Calculated results with some random noise added

Formula; Symmetry; System; Functional; Binding energy for (Al(Ga)-Zn(Ga))⁰ formed from Al(Ga)⁰ + Zn(Ga)⁰ (positive if bound) [eV]
InGaZnO4; P2/m; Al(Ga)-Zn(Ga), ordered alloy phase; approximate hybrid DFT (HSE06); -0.03